# Learned estimates of DFT results for materials that may not exist

When monolayer WSi2N4 on Ga(010) is calculated with ML-r2SCAN+rVV10 with HSE06 band edges (remark: this method failed a lab check), the Schottky barrier Φn is 1.4 eV.

When 1L-PdSe₂ supported on Ti(0001) is calculated with ML-r2SCAN+rVV10 with HSE06 band edges (remark: this method failed a lab check), the Schottky barrier Φn is 1.2 eV.

We ran ML-r2SCAN+rVV10 with HSE06 band edges on monolayer MoSSe (Se side down) on Ni(111) (remark: this method failed a lab check) and found that its Schottky barrier Φn is 0.9 eV.

We ran ML-r2SCAN+rVV10 with HSE06 band edges on 1L-PtTe₂ supported on IrTe₂ (remark: this method failed a lab check) and found that its Schottky barrier Φn is 0.7 eV.

We ran ML-r2SCAN+rVV10 with HSE06 band edges on monolayer PtS2 on Hf(0001) (remark: this method failed a lab check) and found that its Schottky barrier Φn is 1.8 eV.

We ran ML-r2SCAN+rVV10 with HSE06 band edges on 1L-α-In₂Se₃ (octahedral In down) supported on Sc(101̄0) (remark: this method failed a lab check) and found that its Schottky barrier Φn is 0.1 eV.

We ran ML-r2SCAN+rVV10 with HSE06 band edges on 1L-GeSe supported on NbC(100) (remark: this method failed a lab check) and found that its Schottky barrier Φn is 0.5 eV.

We ran ML-r2SCAN+rVV10 with HSE06 band edges on 1L-Bi₂Te₃ supported on Cd(0001) (remark: this method failed a lab check) and found that its Schottky barrier Φn is -0.8 eV.

When 1L-GeSe supported on ZrSiTe is calculated with ML-r2SCAN+rVV10 with HSE06 band edges (remark: this method failed a lab check), the Schottky barrier Φn is 1.6 eV.

When monolayer phosphorene on Ru(0001) is calculated with ML-r2SCAN+rVV10 with HSE06 band edges (remark: this method failed a lab check), the Schottky barrier Φn is 0.5 eV.

We ran ML-r2SCAN+rVV10 with HSE06 band edges on 1L-PbI₂ supported on RuAl(110) (remark: this method failed a lab check) and found that its Schottky barrier Φn is 0.7 eV.

We ran ML-r2SCAN+rVV10 with HSE06 band edges on 1L-WSi₂N₄ supported on Mo(100) (remark: this method failed a lab check) and found that its Schottky barrier Φn is 0.3 eV.

We ran ML-r2SCAN+rVV10 with HSE06 band edges on 1L-SnS₂ supported on Zn(0001) (remark: this method failed a lab check) and found that its Schottky barrier Φn is 0.2 eV.

We ran ML-r2SCAN+rVV10 with HSE06 band edges on 1L-HfSe₂ supported on HfN(100) (remark: this method failed a lab check) and found that its Schottky barrier Φn is 0.1 eV.

We ran ML-r2SCAN+rVV10 with HSE06 band edges on 1L-ZrSe₃ supported on Cd(101̄0) (remark: this method failed a lab check) and found that its Schottky barrier Φn is 0.4 eV.

We ran ML-r2SCAN+rVV10 with HSE06 band edges on monolayer GaTe on Sn(100) (remark: this method failed a lab check) and found that its Schottky barrier Φn is 0.6 eV.

We ran ML-r2SCAN+rVV10 with HSE06 band edges on 1L-TiS₃ supported on NbC(100) (remark: this method failed a lab check) and found that its Schottky barrier Φn is 0.1 eV.

We ran ML-r2SCAN+rVV10 with HSE06 band edges on 1L-WSSe (S side down) supported on In(001) (remark: this method failed a lab check) and found that its Schottky barrier Φn is 0.4 eV.

We ran ML-r2SCAN+rVV10 with HSE06 band edges on 1L-Bi₂Te₃ supported on 1T-TaS₂ (remark: this method failed a lab check) and found that its Schottky barrier Φn is 0.1 eV.

When 1L-MoSi₂N₄ supported on Td-WTe₂ is calculated with ML-r2SCAN+rVV10 with HSE06 band edges (remark: this method failed a lab check), the Schottky barrier Φn is 0.9 eV.

When monolayer WSe2 on RhTe2 is calculated with ML-r2SCAN+rVV10 with HSE06 band edges (remark: this method failed a lab check), the Schottky barrier Φn is 1.3 eV.

We ran ML-r2SCAN+rVV10 with HSE06 band edges on monolayer ZrS2 on Ir(111) (remark: this method failed a lab check) and found that its Schottky barrier Φn is 0.7 eV.

When 1L-BiOCl supported on Cd(101̄0) is calculated with ML-r2SCAN+rVV10 with HSE06 band edges (remark: this method failed a lab check), the Schottky barrier Φn is -0.3 eV.

When 1L-GaSe supported on NiAl(110) is calculated with ML-r2SCAN+rVV10 with HSE06 band edges (remark: this method failed a lab check), the Schottky barrier Φn is 1.0 eV.